Estimates for ideal, clean interfaces

I4/mcm Hf2Ge(101) on Im-3m Ta(100) by estimated r²SCAN+rVV10 => work of separation 4 J/m²
tetragonal BaSrTi₂O₆(110) [perovskite (100)] deposited on orthorhombic SrSnO₃(010) by estimated r²SCAN+rVV10 => work of separation 3 J/m²
hexagonal Na₃As(0001) deposited on rhombohedral YOF(0001) by estimated r²SCAN+rVV10 => work of separation 0.3 J/m²
tetragonal WO₃(001) deposited on orthorhombic ZnGeN₂(010) by estimated r²SCAN+rVV10 => work of separation 0.9 J/m²